Surrogate-model predictions

[surrogate HSE06] zinc-blende SiGe, nearest-neighbor pair of a N atom occupying a Ge site and an As_Ge substitution, an ordered alloy: pair binding energy at total charge +2 = -0.21 eV
[ML-estimated HSE06] A-La2O3, C_La substitution next to C replacing a La atom: charge-neutral pair binding energy = 3.64 eV